Crystal	Space group	System	Functional	Ionization potential [eV]
MoSO4	Pnma	(100) surface, from the bulk band edges	ML-r2SCAN+U	7.20
monoclinic SnNbO4(20-3) surface	C2/m, monoclinic	from the bulk band edges	ML-r2SCAN+U	5.99
tetragonal BaAgTeF(101) surface	P4/nmm, tetragonal	from the bulk band edges	ML-HSE06	4.20
monoclinic Zn2GeSiN4(001) surface	P2_1, monoclinic	from the bulk band edges	ML-r²SCAN	6.47
monoclinic C2H3CuN4Ge(100) surface	P2_1/c, monoclinic	from the bulk band edges	ML-HSE06	5.14
orthorhombic SrCu2TiS4(011) surface	I222, orthorhombic	from the bulk band edges	ML-HSE06	4.89
monoclinic ZnWO4(100) surface	P2/c, monoclinic	from the bulk band edges	ML-r²SCAN	6.92
triclinic BaSrZr2In4N8(001) surface	P-1, triclinic	from the bulk band edges	ML-HSE06	3.59
tetragonal NaAlO2(100) surface	I4_1/amd, tetragonal	from the bulk band edges	ML-HSE06	5.84
triclinic Pd3(TaO4)2(032) surface	P-1, triclinic	from the bulk band edges	ML-HSE06	6.78
C12H8Ag2FeN8	C2/c	(100) surface, from the bulk band edges	ML-HSE06	5.62
Ca4Ga(CN2)N3	P21/c	(100) surface, from the bulk band edges	ML-r²SCAN	3.79